Estimates from a network trained on simulations for known or invented materials (not first-principles results)

Fm-3m Cu(110) on P4/nmm ThOTe(001), fit 2
functional: ML-r2SCAN+rVV10 with HSE06 band edges
remark: this method failed a lab check
Schottky barrier Φ_p: 0.79 eV